compound & symmetry & theory & result \\
\hline
Ca$_{3}$Cl$_{16}$Cs$_{2}$Mg$_{3}$Na$_{2}$ & C2/m & ML-r²SCAN+rVV10 & effective mass of holes 5.9 m_0 \\
Ca$_{3}$S$_{4}$SiY$_{2}$ & C2/m & ML-DFT (r2SCAN) & bulk elastic modulus 65 GPa \\